Estimated by a model fitted to DFT

Task: estimate the surrogate r²SCAN+rVV10 result for a hexagonal MoSe2 (0001)/trigonal BaMg2Bi2 (10-11) junction.
Answer: work of separation (WoS) 0.35 J/m2

Task: estimate the surrogate r²SCAN+rVV10 result for P6222 NbGe2(10-11) on Fd-3m LaPt2(111).
Answer: work of separation (WoS) 2.85 J/m2